Machine-learning estimates, not calculations

ML-estimated HSE06 run on InGaZnO4 (space group P2/m), complex of an Al_Zn substitution and substitutional As on the In sublattice, an ordered alloy finished: binding energy of the neutral pair = 0.08 eV
ML-HSE06 run on cubic BAs (space group F-43m), nearest-neighbor pair of an O_As substitution and C on the B site finished: fixed-charge binding energy for C_B(0) + O_As(-1) → C_B–O_As(-1) = 1.63 eV
ML-estimated HSE06 run on diamond-cubic Ge (space group Fd-3m), Te on the Ge site paired with substitutional Te on the Ge sublattice finished: equilibrium binding energy at the valence band's top = -1.63 eV
ML-estimated HSE06 run on CuAu-I ordered InGaAs2 (space group P-4m2), Re_Ga-Cu_i complex, an ordered alloy finished: binding energy of the neutral pair = 0.29 eV